Task: estimate the ML-GW (G0W0@r2SCAN) result for monoclinic Tl₆PbI₈ (thallium lead iodide) (Cm, no. 8).
Answer: predicted E_gap 3.30 eV

Q: What does ML-DFT-r2SCAN give for a neutral N vacancy in Y2N (P4/nmm) (N-rich)?
A: The formation energy is 4.26 eV.

Task: estimate the ML-DFT-r2SCAN result for the (001) surface of Mn2CoSi (P4/nmm).
Answer: work function φ 3.88 eV

Q: What does ML-r2SCAN+U give for a (001)-oriented orthorhombic O₁₁P₂W₂ surface (Pnma, no. 62)?
A: The IP is 8.91 eV.

Task: estimate the ML-DFT-r2SCAN result for a HfRh/Si (110) stack, with segregated Sn.
Answer: interface energy 0.26 J m-2

Task: estimate the ML-r2SCAN+rVV10 result for a (111)-oriented tetragonal As₁₂Co₃Ir₂Mn₃Sb₁₂ surface (P4̄, no. 81).
Answer: IP 4.84 eV

Q: What does ML-DFT-r2SCAN give for amorphous Si66Sr34 oxynitride with 28% N (remark: a learned potential made the glass)?
A: The predicted E_gap (incl. tail states) is 3.36 eV.

Task: estimate the ML-r2SCAN+rVV10 with HSE06 band edges result for the 4H SiC (101̄0)/ZnO (101̄0) (P6₃mc) heterointerface, coincidence cell 2.
Answer: valence band offset ΔE_v (positive if lower in ZnO) 1.25 eV